Estimated by a model fitted to DFT

crystal & symmetry & case & method & remark & transition level below conduction band (0/-1) [eV] \\
\hline
HfSiO4 & I41/amd & La_Hf-Mg_Hf pair & surrogate HSE06 & shallow levels aren't counted & 6.44 \\